Within ML-DFT-r2SCAN, radium lead selenide (Ra<sub>3</sub>PbSe<sub>4</sub>) (space group Pmc2<sub>1</sub>, No. 26) is found to have a hole mass of 1.05 m_e.